Estimates, from a fitted model

ML-estimated band gap [electronvolts]
NiSF = 2.03
AlSb4Te7 = 0.48
MnCu4S6Ge2 = 1.79
Lu0.63Yb0.37VO4 = 3.62
AgCClO = 3.77
SrAl2CdSe3S2 = 3.10
InAs0.96P0.04 = 0.43
BaCdSeO = 2.46
Sr2Sm2Fe4O11 = 1.92
In0.17Ga0.83Sb0.887As0.113 [F-43m, cubic] = 0.55
Rb0.15Cs0.85Cu2Br3 = 3.77
YWO0.6N2.4 = 1.58
Ti0.06Ge0.94O2 = 4.49
Eu0.01Nd3Sn0.99Ag0.81S7 = 2.27
Sr2BiTaO6 = 3.02
Mg3AsP = 1.39
K9Te24Bi13 = 0.53
SrHgSnS3.95Se0.05 = 2.61
Gd4InSbO9 = 3.99
Cs0.9Rb0.1Cl = 7.96
Tl2Zn3Se4 = 1.97
MnPO3 = 5.46
RbEuTe2 = 1.22
Al0.81Ga0.19N = 5.34
ordered Cd0.5Hg0.5O2C2N2 = 4.00
Nd9CoW3O18F12 = 2.78
Nd2.1Pr0.9Mg0.5SiS7 = 2.59
C2O3 = 4.64
Bi0.2Tb3.8TiS4O4 [C2/m, monoclinic] = 0.95
Li2Si3PtCS10 = 2.36
Rb2ZnSi3Te8 = 1.67
AgSn3Se5Sb = 0.80